* SrRhEr (space group P21/c): ML-DFT-r2SCAN (remark: 4f moments left out) net spin moment 0.001 μB/atom